Estimates from a network trained on simulations for possibly hypothetical materials

## RhCr2Se6 [C2/m]
ML-r2SCAN+rVV10 results
12 component of the elastic stiffness tensor in Voigt notation: 37 GPa

## Ge4H5LiO6 [P2_1]
ML-r2SCAN+rVV10 and r2SCAN results
maximum longitudinal g coefficient: 139 mV m/N

## CrAlH2O2F2 [Pmm2]
ML-r2SCAN+U results
Curie–Weiss θ: 1 K

## CsTlPtSe2 [Imm2]
ML-r2SCAN+rVV10 shifted to the HSE06 gap results
n∞: 2.8

## perovskite KMgH3(100) with a trigonal TiTe2(0001) overlayer
ML-r2SCAN+rVV10 with HSE06 band edges results
remark: this method failed a lab check
hole Schottky barrier: 0.4 eV

## PtNiBi2O6 [P2_1/c]
ML-r2SCAN+U and HSE06 results
highest longitudinal-optic (LO) polar mode frequency: 630 cm^-1

## Ni2CoRaP2O9 [R-3]
ML-PBEsol+U results
band center of the strongest IR absorption: 984 cm^-1

## Hf3As2 [I-43d]
ML-r²SCAN results
Fermi-level DOS including spin-orbit effects: 0.38 per eV per atom